# Values estimated by a neural network (not first-principles results)

We ran ML-r2SCAN on CrB on a diamond(111) substrate and found that its specific interfacial energy is 4.25 J/m2.